Estimated by a model fitted to DFT

We ran estimated r2SCAN+rVV10 on the cubic Li (110)/tetragonal V5Si3 (100) interface and found that its ideal work of separation is 2.21 J m-2.
We ran estimated r2SCAN+rVV10 on the tetragonal Ta2B (101)/tetragonal FePd (101) interface and found that its ideal work of separation is 4.14 J m-2.
We ran estimated r2SCAN+rVV10 on a La (001)/TiO2 (001) (brookite structure) stack (remark: this method failed a lab check: a work of adhesion's change between two substrates) and found that its ideal work of separation is 2.07 J m-2.
We ran estimated r2SCAN+rVV10 on the cubic NdHg (100)/orthorhombic ZrPtGe (001) interface and found that its ideal work of separation is 3.29 J m-2.